Machine-learning estimates for materials that may not exist:

Calculations on a (221)-oriented surface of Nb4GaC (P4/mcc, No. 124) with ML-r2SCAN meta-GGA yield a work function of 3.93 eV.
Calculations on a (101)-oriented surface of Ti2CrRh (P4/mmm, No. 123) with ML-r2SCAN meta-GGA yield a work function of 3.69 eV.
With ML-r2SCAN meta-GGA, we obtain for a (101)-oriented surface of ZrMoN3 (I222, No. 23) a work function of 4.64 eV.
Calculations on a (112)-oriented surface of TiMg2C (P4/nmm, No. 129) with ML-r2SCAN meta-GGA yield a work function of 3.62 eV.
With ML-r2SCAN meta-GGA, we obtain for a (11-20)-oriented surface of Zr4BN3 (P63/mmc, No. 194) a work function of 2.93 eV.
With ML-r2SCAN meta-GGA, we obtain for a (001)-oriented surface of LaPdBi2 (P4/nmm, No. 129) a work function of 4.42 eV.
Calculations on a (100)-oriented surface of Sr2PdPb (P4/mmm, No. 123) with ML-DFT (PBEsol) yield a work function of 3.01 eV.
With ML-r2SCAN meta-GGA, we obtain for a (20-1)-oriented surface of Zr4Zn2S (C2/m, No. 12) a work function of 3.77 eV.
Calculations on a (001)-oriented surface of Ni2PdBi4 (C2/m, No. 12) with ML-r2SCAN meta-GGA yield a work function of 4.14 eV.
Calculations on a (10-1)-oriented surface of Nd3CO2 (C2/c, No. 15) with ML-r2SCAN meta-GGA yield a work function of 1.82 eV.
Calculations on a (11-20)-oriented surface of Ti4Ni3 (R-3, No. 148) with ML-r2SCAN meta-GGA yield a work function of 3.78 eV.
With ML-r2SCAN meta-GGA, we obtain for a (101)-oriented surface of EuTePb (Pnma, No. 62) a work function of 3.28 eV.